(Al2O3)0.626(SrO)0.374 glass / ML-r²SCAN+rVV10 (remark: a learned potential made the glass) / formation energy -3.27 eV/atom
Sn37Se63 glass / ML-r²SCAN+rVV10 (remark: a learned potential made the glass) / formation energy -0.28 eV/atom
(ZrO2)0.494(Al2O3)0.149(La2O3)0.149(SiO2)0.208 glass / ML-r²SCAN+rVV10 (remark: a learned potential made the glass) / formation energy -3.50 eV/atom
non-crystalline Fe78Si17B5 / ML-r2SCAN (remark: a learned potential made the glass) / formation energy -0.03 eV/atom
amorphous In78Ge14Y8 oxide / ML-r²SCAN+rVV10 (remark: a learned potential made the glass) / formation energy -1.94 eV/atom
Fe48Ni38P6N8 glass / ML-r2SCAN (remark: a learned potential made the glass) / formation energy -0.01 eV/atom
(SiO2)0.78(B2O3)0.177(Ta2O5)0.043 glass / ML-r²SCAN+rVV10 (remark: a learned potential made the glass) / formation energy -2.87 eV/atom
(Al2O3)0.66(B2O3)0.34 glass / ML-r²SCAN+rVV10 (remark: a learned potential made the glass) / formation energy -2.97 eV/atom